Estimates, from a fitted model

Columns: ML-estimated refraction index; ML-estimated formation enthalpy [eV/atom]; ML-estimated highest Γ-point phonon frequency [cm⁻¹]; ML-estimated energy gap [eV]
BaF12RbSm3: 1.5 -4.20 468 9.39
Sr2CuTe0.7Mo0.3O6: 2.1 -2.23 787 2.45
Ca2O12Rb2W3: 1.7 -2.58 995 4.46
ClIPd: 2.7 -0.43 314 1.69
PbC2Br3.94Cl0.06N4: 2.0 0.16 2122 2.97
Cr3Li2Ni2O12: 2.1 -1.76 952 1.68
BaH2AlF3O2: 1.5 -2.97 2135 7.94
Na0.8K0.2AlH2CO5: 1.5 -2.05 3053 6.75
AgO4RbSe: 1.6 -1.10 861 3.31
Li2O12S3Sr2: 1.6 -2.34 1227 7.94